{"compound": "SrSnCuO3", "space_group": "I-42d", "method": "ML-DFT (r2SCAN)", "estimated band gap [eV]": 0.00}
{"compound": "Mg3B2N4", "space_group": "Pa-3", "method": "ML-DFT (r2SCAN)", "estimated band gap [eV]": 3.42}
{"compound": "Cs3KZn2H8", "space_group": "P-3m1", "method": "ML-DFT (r2SCAN)", "estimated band gap [eV]": 4.26}
{"compound": "Sr2Y2Se5", "space_group": "P31m", "method": "ML-DFT (r2SCAN)", "estimated band gap [eV]": 2.04}
{"compound": "LiMgScTe3", "space_group": "P-31m", "method": "ML-r2SCAN+rVV10", "estimated band gap [eV]": 0.98}
{"compound": "Nb5In2", "space_group": "I4/mmm", "method": "ML-DFT (r2SCAN)", "estimated band gap [eV]": 0.00}
{"compound": "FeLiAsI", "space_group": "R-3m", "method": "ML-r2SCAN+rVV10", "estimated band gap [eV]": 0.04}
{"compound": "Ca3Ir2Ga3", "space_group": "Pnma", "method": "ML-DFT (r2SCAN)", "estimated band gap [eV]": 0.00}